{"compound": "indium(101)/lanthanum oxychloride (001) interface", "method": "ML-r2SCAN+rVV10", "remark": "this method failed a lab check", "work of separation (WoS) [J/m²]": 0.28}
{"compound": "molybdenum(110)/Ca-terminated calcium titanate (010) interface", "method": "ML-r2SCAN+rVV10", "remark": "this method failed a lab check", "work of separation (WoS) [J/m²]": 1.34}
{"compound": "lead(001)/Al-terminated vanadium aluminum carbide (0001) interface", "method": "ML-r2SCAN+rVV10", "remark": "this method failed a lab check", "work of separation (WoS) [J/m²]": 1.28}
{"compound": "chromium(110)/ZrO2-terminated barium zirconate (001) interface", "method": "ML-r2SCAN+rVV10", "remark": "this method failed a lab check", "work of separation (WoS) [J/m²]": 1.60}
{"compound": "magnesium(0001)/molybdenum dioxide (100) interface", "method": "ML-r2SCAN+rVV10", "remark": "this method failed a lab check", "work of separation (WoS) [J/m²]": 1.86}
{"compound": "sodium(110)/iridium oxide (101) interface", "method": "ML-r2SCAN+rVV10", "remark": "this method failed a lab check", "work of separation (WoS) [J/m²]": 2.21}
{"compound": "copper(111)/niobium disilicide (0001) interface", "method": "ML-r2SCAN+rVV10", "remark": "this method failed a lab check", "work of separation (WoS) [J/m²]": 3.49}
{"compound": "chromium(110)/Sn-terminated titanium tin carbide (0001) interface", "method": "ML-r2SCAN+rVV10", "remark": "this method failed a lab check", "work of separation (WoS) [J/m²]": 3.18}
{"compound": "sodium(110)/titanium monosilicide (210) interface", "method": "ML-r2SCAN+rVV10", "remark": "this method failed a lab check", "work of separation (WoS) [J/m²]": 1.06}
{"compound": "Mo(110) on PdSi(111) (MnP structure)", "method": "ML-r2SCAN+rVV10", "remark": "this method failed a lab check", "work of separation (WoS) [J/m²]": 3.98}
{"compound": "ruthenium(0001)/dimolybdenum carbide (101) interface", "method": "ML-r2SCAN+rVV10", "remark": "this method failed a lab check", "work of separation (WoS) [J/m²]": 4.55}
{"compound": "aluminum(001)/potassium bromide (110) interface", "method": "ML-r2SCAN+rVV10", "remark": "this method failed a lab check", "work of separation (WoS) [J/m²]": 0.29}